Estimated by a model fitted to DFT

crystal; space group; system; functional; migration barrier [eV]
4H-silicon carbide; P6_3mc, hexagonal; vacancy-assisted diffusion of substitutional As on C sites, q=-2; ML-predicted HSE06; 3.5
bixbyite yttria; Ia-3, cubic; migration of the Ni interstitial, q=+1; surrogate r2SCAN; 0.96
monoclinic zirconium dioxide; P2_1/c, monoclinic; migration of the Re interstitial, q=+4; estimated HSE06; 2.6
gallium phosphide (GaP); -; migration of the Hf interstitial, q=+1; ML-r2SCAN; 1.79
cadmium telluride (CdTe); -; vacancy-assisted diffusion of substitutional Sn on Cd sites, q=0; ML-estimated HSE06; 1.48
cuprite copper(I) oxide; Pn-3m, cubic; migration of the Fe interstitial, q=+3; ML-r2SCAN; 0.61
BAs; F-43m; Sr migration by the interstitial mechanism, zinc-blende, charge +2; ML-predicted r2SCAN; 1.83
silicon (Si); -; migration of the C interstitial, q=-2; ML-predicted r2SCAN; 0.68
tetragonal tin monoxide; P4/nmm, tetragonal; migration of the Zr interstitial, q=+3; ML-predicted r2SCAN; 1.07
θ-aluminum oxide; C2/m, monoclinic; vacancy-assisted diffusion of substitutional W on Al sites, q=-2; estimated r2SCAN; 2.95
aluminum arsenide (AlAs); -; migration of the Br interstitial, q=+1; ML-HSE06; 1.39
orthorhombic yttrium fluoride; Pnma, orthorhombic; vacancy-assisted diffusion of substitutional N on F sites, q=-1; estimated r2SCAN; 0.89